Predictions of a model fitted to DFT for possibly hypothetical materials (not calculations):

Calculations on the (120) surface of wurtzite-stannite Ag2ZnGeS4 (from the bulk band edges) with ML-DFT-HSE06 yield an EA of 4.30 eV.

With ML-r2SCAN+rVV10, we obtain for Sb2Te(0001)/PtCoO2(0001) a ΔΦ (film relative to the substrate) of -0.91 eV.